Output of a DFT surrogate for materials that may not exist (not calculations).

[ML-r2SCAN] KSiO(AsO4) in C2/c: m_h = 3.18 m_0
[ML-r2SCAN] Co15Te8 in No. 156: estimated VBM–CBM gap = 0.00 eV
[ML-r2SCAN] Sr2Mg3Ga6Sn3P16(010) slab in No. 35: ionization potential = 4.39 eV
[ML-r²SCAN+rVV10] SrZnGa2Rh2O8 in No. 12: estimated VBM–CBM gap = 1.58 eV
[an ML model of a dielectric-dependent hybrid with spin–orbit coupling] β-(AlxIn1−x)2O3 (x = 0.75)/β-(InxGa1−x)2O3 (x = 0.625) heterojunction, (001) orientation, at the in-plane lattice constant of β-Al0.5In0.25Ga1.25O3 (remark: this method failed a lab check): barrier height for holes going from β-Al1.5In0.5O3 to β-In1.25Ga0.75O3 = -0.65 eV
[ML-r²SCAN+rVV10] bilayer Mg2Al2Se5 (remark: this method failed a lab check): ideal work of separation = 0.239 J m-2
[ML-HSE06] Al2GeSiTe2 in P-3m1, (0001) surface, from the bulk band edges: ionization potential = 4.86 eV
[ML-r²SCAN+rVV10 with HSE06 band edges] Na2O(111) [Fm-3m]/TbVO4(100) [I41/amd] (remark: 4f levels left out): barrier height for holes going from Na2O to TbVO4 = 2.71 eV
[ML-r2SCAN] Ca2PaP3(30-1) slab in No. 12: ionization potential = 4.28 eV
[ML-r2SCAN] Sc4MgRh3 in R-3m: estimated VBM–CBM gap = 0.00 eV
[ML-r²SCAN+rVV10 with HSE06 band edges] Ag(001)/NaF(110): E_c − E_F at the interface = 3.65 eV
[ML-r2SCAN] GaRuO3 in No. 62: bulk modulus B = 232 GPa
[ML-r²SCAN on a learned potential's paths] Ru7C3 in P63mc, Ru migration by the vacancy mechanism, path: the easiest: E_m = 2.42 eV
[an ML model of a dielectric-dependent hybrid with spin–orbit coupling] KTaO3/SrxPb1−xSnO3 (x = 0.5) heterojunction, (001) orientation, at the in-plane lattice constant of SrSnO3 (remark: this method failed a lab check): barrier height for electrons going from KTaO3 to Sr0.5Pb0.5SnO3 = 0.10 eV
[ML-r²SCAN+U and HSE06] Mg2FeSbO6 in No. 12: electronic contribution to the dielectric constant = 3.89
[an ML model of a learned potential] amorphous Si85Sc15 oxide: density (d) = 2.33 g/cm3
[ML-r2SCAN] SiMgZr2Ga2 in P-3m1: bulk modulus B = 103 GPa
[ML-r²SCAN+rVV10 with HSE06 band edges] LuPO4(100) [I41/amd]/Bi2Se3(0001) [R-3m]: barrier height for holes going from LuPO4 to Bi2Se3 = -3.00 eV
[ML-r2SCAN] Ti4C3 in C2/m, (20-1) surface: r2SCAN-calculated fluorine adsorption energy ΔE_F = -2.50 eV
[ML-r2SCAN] CoPd2Pt5 in No. 139: bulk modulus B = 232 GPa
[ML-r²SCAN+rVV10] C38H28N2O8 in No. 2: bulk modulus B = 14.6 GPa
[ML-r2SCAN] ZrNbBi in No. 139: estimated VBM–CBM gap = 0.00 eV
[an ML model of a learned potential] amorphous Ge14S86: density (d) = 2.17 g/cm3
[ML-r²SCAN+rVV10] Mg12ZnIn2Co5(0001) slab in No. 162: WF = 3.83 eV
[ML-r2SCAN] NiRh2Ir(001) slab in No. 99: WF = 4.85 eV
[ML-r2SCAN] amorphous Fe52B38Ge10 (remark: a learned potential made the glass): ΔE_f = 0.04 eV per atom
[ML-r²SCAN with HSE06's shift] amorphous Zr0.92Ba0.08O0.805N0.743 (remark: a learned potential made the glass; this method failed a lab check): estimated E_g (Tauc) = 3.01 eV
[ML-r²SCAN with HSE06 band edges] Ga11O15As in No. 1, V(As) (remark: further charges may be stable): (0/-1) level relative to the valence band maximum = 1.96 eV
[ML-r2SCAN] ZnSe(110)–Ta2B interface: specific interfacial energy = 1.39 J m-2
[ML-DD-r²SCANH with spin-orbit coupling] Ce2P3N7 in No. 15: estimated VBM–CBM gap = 3.44 eV
[ML-r²SCAN+rVV10] Hf6Te11Se2 in No. 2: ΔH_f = -0.98 eV per atom
[ML-r2SCAN] Ho3AlO6 in No. 8: G-modulus = 68 GPa